Surrogate-model predictions

Calculations on Ca(110) with a TiAlN₂(001) [rock salt (100)] overlayer with ML-predicted r2SCAN+rVV10 yield a work of separation (WoS) of 0.79 J m-2. With ML-predicted r2SCAN+rVV10, we obtain for CaNb₂O₄(011) with an AlInP₂(112) [zincblende (110)] overlayer a work of separation (WoS) of 1.42 J m-2. With ML-predicted r2SCAN+rVV10, we obtain for Sb(0001)/ThO₂(110) (fluorite type) (remark: this method failed a lab check: a work of adhesion's change between two substrates) an interfacial cleavage energy of 0.49 J m-2. Calculations on HfMo₂(100) with a V₃Si(100) overlayer with ML-predicted r2SCAN+rVV10 yield a work of separation (WoS) of 5.04 J m-2. Calculations on AlN(112̄0) with a TaSb₂(201̄) overlayer with ML-predicted r2SCAN+rVV10 (remark: this method failed a lab check: work of separation) yield a work of separation (WoS) of 0.89 J m-2. With ML-predicted r2SCAN+rVV10, we obtain for Pm-3m LaZn(110) on R-3m Bi(01-12) a work of separation (WoS) of 1.6 J m-2. With ML-predicted r2SCAN+rVV10, we obtain for CoSi₂(110) with a WB(001) overlayer a work of separation (WoS) of 3.99 J m-2. Calculations on MnO₂(110) with a TiO₂(110) (P4₂/mnm) overlayer with ML-predicted r2SCAN+rVV10 yield a work of separation (WoS) of 2.66 J m-2. With ML-predicted r2SCAN+rVV10, we obtain for Ag₂BaGeS₄(001) with a BeSiN₂(010) overlayer a work of separation (WoS) of 1.07 J m-2. With ML-predicted r2SCAN+rVV10, we obtain for Bi₂OS₂(001) with a ScPtSb(100) overlayer a work of separation (WoS) of 0.87 J m-2. Calculations on Cu₂ZnSnS₄(001) with a Rh(100) overlayer with ML-predicted r2SCAN+rVV10 (remark: this method failed a lab check: work of separation) yield a work of separation (WoS) of 2.19 J m-2. With ML-predicted r2SCAN+rVV10, we obtain for HfW₂(110) with a TiRu(110) overlayer a work of separation (WoS) of 5.15 J m-2. With ML-predicted r2SCAN+rVV10, we obtain for Pnma PtSi(100) on P63mc AlN(0001)A (remark: this method failed a lab check: work of separation) a work of separation (WoS) of 4.03 J m-2. Calculations on Pm-3m SrTiO3(110) on Pbcm PbO(100) with ML-predicted r2SCAN+rVV10 yield a work of separation (WoS) of 0.42 J m-2. Calculations on Fe₃Al(100) with a LaPb₃(110) overlayer with ML-predicted r2SCAN+rVV10 yield a work of separation (WoS) of 2.15 J m-2. With ML-predicted r2SCAN+rVV10, we obtain for ZrSiS(001) with a NbP(103) overlayer a work of separation (WoS) of 0.55 J m-2. With ML-predicted r2SCAN+rVV10, we obtain for C2/m TiO(001) on Im-3m Cr(100) a work of separation (WoS) of 2.19 J m-2. With ML-predicted r2SCAN+rVV10, we obtain for monoclinic MoO₂(101̄) with a TaNi₃(010) overlayer a work of separation (WoS) of 2.77 J m-2. Calculations on K₂Se(110) with an InSb(110) overlayer with ML-predicted r2SCAN+rVV10 yield a work of separation (WoS) of 0.44 J m-2. With ML-predicted r2SCAN+rVV10, we obtain for Pm-3m VTc(111) on P42/mnm TaO2(100) a work of separation (WoS) of 2.62 J m-2. Calculations on P-62m TaN(10-11) on I4/m Ti5Te4(110) with ML-predicted r2SCAN+rVV10 yield a work of separation (WoS) of 1.45 J m-2. With ML-predicted r2SCAN+rVV10, we obtain for Im-3m V(111) on P63/mmc Zr(0001) a work of separation (WoS) of 3.98 J m-2. Calculations on Fm-3m Ir2P(100) on P63/mmc RhTe(10-11) with ML-predicted r2SCAN+rVV10 yield a work of separation (WoS) of 3.24 J m-2. Calculations on CrN(100) with a NiAl(110) overlayer with ML-predicted r2SCAN+rVV10 (remark: this method failed a lab check: work of separation) yield a work of separation (WoS) of 1.74 J m-2.